Machine-learning estimates, not calculations

| compound | theory | remark | work of separation [J/m²] |
|---|---|---|---|
| Pt₂Ge₃(001)/La₂O₂S(0001) | estimated r²SCAN+rVV10 | this method failed a lab check: work of separation | 1.05 |